Estimated by a model fitted to DFT

Within estimated r²SCAN+rVV10, the Ag2F(10-10) [P-3m1]/Ti3AlN(110) [Pm-3m] interface is found to have a work of separation of 4 J/m².

Within estimated r²SCAN+rVV10, the Sn(101) [I4_1/amd]/AuSn(0001) [P6_3/mmc] interface is found to have a work of separation of 1.8 J/m².

Within estimated r²SCAN+rVV10, the Ag(111) [Fm-3m]/V6C5(0001) [P3_112] interface is found to have a work of separation of 2.8 J/m².

Within estimated r²SCAN+rVV10, the WN(10-10) [P-6m2]/BaCu2O2(100) [I4_1/amd] interface (remark: this method failed a lab check: work of separation) is found to have a work of separation of 1 J/m².

Within estimated r²SCAN+rVV10, Al(001) on MoN(10−10) (remark: this method has passed no lab check, and failed one on pairs that react) is found to have a work of separation of 2.4 J/m².

Fd-3m LuIr2(111) on P6/mmm ScB2(10-11) was studied in estimated r²SCAN+rVV10, where its work of separation equals 4.3 J/m².

Within estimated r²SCAN+rVV10, the ScSe(100) [Fm-3m]/Zr5Si3(10-10) [P6_3/mcm] interface is found to have a work of separation of 2 J/m².

the LaGa2(0001) [P6/mmm]/VP(10-10) [P6_3/mmc] interface was studied in estimated r²SCAN+rVV10, where its work of separation equals 2.3 J/m².

Within estimated r²SCAN+rVV10, Cu3Au(111) on corundum-type In2O3(0001) (remark: this method failed a lab check: a work of adhesion's change between two substrates) is found to have a work of separation of 2.2 J/m².

the ZnO2H2(001) [P2_12_12_1]/HfO2(110) [Fm-3m] interface was studied in estimated r²SCAN+rVV10, where its work of separation equals 1.7 J/m².

the Sm(0001) [P6_3/mmc]/Hf(0001) [P6_3/mmc] interface was studied in estimated r²SCAN+rVV10, where its work of separation equals 2.9 J/m².

Within estimated r²SCAN+rVV10, I4/mcm Hf2Si(101) on Fd-3m ZrMo2(100) is found to have a work of separation of 4.2 J/m².